{"compound": "GdZnAsO", "space_group": "P4/nmm", "method": "ML-r2SCAN meta-GGA", "electronic polarizability [Å³ per formula unit]": 12.4}
{"compound": "monoclinic Mo₂Re₂ZnCl₈O₇", "space_group": "C2/c", "method": "ML-r2SCAN+rVV10 and HSE06", "electronic polarizability [Å³ per formula unit]": 47.1}
{"compound": "orthorhombic NdLiSiO₄", "space_group": "Pbcn", "method": "ML-HSE06 hybrid DFT", "electronic polarizability [Å³ per formula unit]": 8.2}
{"compound": "monoclinic GaMgAgSe₃", "space_group": "Cm", "method": "ML-r2SCAN and r2SCAN+rVV10", "electronic polarizability [Å³ per formula unit]": 22.8}